Neural-network predictions for possibly hypothetical materials (not calculations):

ML-DFT-r2SCAN predicts that Zr2NbRu5Si2 (#127) has a bulk modulus of 238 GPa.

ML-HSE06 with spin–orbit coupling gives AlAs/Hg0.125Zn0.875S on GaAs(001) (remark: this method failed a lab check) a VBO (first layer − the second layer) of 0.8 eV.

ML-DFT-r2SCAN gives the (10-12) surface of Fe10Co3As11 (P3) an E_surf of 1.0 J/m2.

ML-DFT-r2SCAN gives 44.6SiO2·41.1TiO2·14.3Nb2O5 glass (remark: a learned potential made the glass) a dielectric constant κ (static) of 12.

ML-r2SCAN+rVV10 gives Ga2Sn2S5 (#62) a bulk modulus of 29 GPa.

ML-DFT-r2SCAN predicts that Sc4S (#166) has a predicted electronic band gap of 0.0 eV.

an ML model of a dielectric-dependent hybrid with spin–orbit coupling predicts that β-In0.5Ga1.5O3/β-Al1.5In0.5O3 on β-Al0.25In0.5Ga1.25O3(010) (remark: this method failed a lab check) has a CBO (second layer − the first layer) of 1.2 eV.

ML-r2SCAN+rVV10 predicts that Ge32As16Te52 glass (remark: a learned potential made the glass) has an energy of formation ΔE_f of 0.1 eV atom⁻¹.

ML-DFT-HSE06 predicts that Gd2ReIr2BrCl15 (#5) has a predicted electronic band gap of 2.5 eV.

ML-r2SCAN with HSE06 band edges gives CaSi2 on O-terminated diamond(111) (remark: this method failed a lab check) an electron injection barrier of 3.3 eV.

ML-r2SCAN+rVV10 gives amorphous B52Ge39Al9 oxynitride with 84% N (remark: a learned potential made the glass) a ρ of 3.4 g/cc.

ML-DFT-r2SCAN predicts that amorphous Se90B10 (remark: a learned potential made the glass) has a ρ of 4.1 g/cc.